Surrogate-model predictions

Compound & Functional & Ideal work of separation [J m⁻²] \\
\hline
Nb₃B₂ (100) (P4/mbm) deposited on Al (100) (Fm3̄m) & estimated r2SCAN+rVV10 & 4.04 \\